Pd3Zn2Sc (P6/mmm) by ML-r2SCAN → plasmonic quality −ε1/ε2 at 633 nm 0.33
GaPt5Y2 (Pm-3n) by ML-r2SCAN → wavelength (dip in reflectance) 590 nm
P6_3/mmc MoS2 (0001)/I4/mmm K2HgO2 (001) stack by ML-r2SCAN+rVV10 with HSE06 band edges → conduction offset (film less substrate) -2.36 eV
SrCa3Mg4Cu8Ge8 (P-3m1) by ML-r2SCAN → volume 18.4 Å³/atom